Machine-learning estimates (not simulated directly):

Fm-3m SrO(100) on Fm-3m LuN(100) | ML-r²SCAN+rVV10 with HSE06 band edges | valence-band offset (SrO minus LuN) -2.31 eV
P-3m1 MgCl2(0001) on Cmc21 Zn2PN3(100) | ML-r²SCAN+rVV10 with HSE06 band edges | valence-band offset (MgCl₂ minus Zn₂PN₃) -3.43 eV
SrS(100) grown on Ca₃AsN(100) | ML-r²SCAN+rVV10 with HSE06 band edges | valence-band offset (SrS minus Ca₃AsN) -2.72 eV
SrBi₂Ta₂O₉(100) grown on Bi₂Te₃(0001) | ML-r²SCAN+rVV10 with HSE06 band edges | valence-band offset (SrBi₂Ta₂O₉ minus Bi₂Te₃) -2.63 eV
CuGaO₂(01-12) grown on Y₂Si₂O₇(110) | ML-r²SCAN+rVV10 with HSE06 band edges | valence-band offset (CuGaO₂ minus Y₂Si₂O₇) 2.58 eV
tetragonal BaTiO₃(110) grown on Pr₂O₂Te(101), lattice match 2 | ML-r²SCAN+rVV10 with HSE06 band edges (remark: 4f levels left out) | valence-band offset (BaTiO₃ minus Pr₂O₂Te) -2.89 eV
Fm-3m BaO(100) on Pnma SrTa2O6(101) | ML-r²SCAN+rVV10 with HSE06 band edges | valence-band offset (BaO minus SrTa₂O₆) 1.38 eV
CeO₂(110) grown on SnSe(100) [Pnma] | ML-r²SCAN+rVV10 with HSE06 band edges | valence-band offset (CeO₂ minus SnSe) -2.50 eV
Ba₄As₂O(001) grown on Ge(100) | ML-r²SCAN+rVV10 with HSE06 band edges | valence-band offset (Ba₄As₂O minus Ge) -0.81 eV
cubic GeTe(111) grown on AlInN₂(110) [wurtzite (10-10)] | ML-r²SCAN+rVV10 with HSE06 band edges | valence-band offset (GeTe minus AlInN₂) 2.32 eV
Si(100) grown on NaI(110) | ML-r²SCAN+rVV10 with HSE06 band edges | valence-band offset (Si minus NaI) 2.26 eV
Fm-3m SrTe(100) on R3m GeTe(11-20) | ML-r²SCAN+rVV10 with HSE06 band edges | valence-band offset (SrTe minus GeTe) -0.58 eV